According to ML-r2SCAN+rVV10, amorphous La68Hf32 oxynitride with 10% N (remark: a learned potential made the glass) has a gravimetric density of 7.17 g/cm³.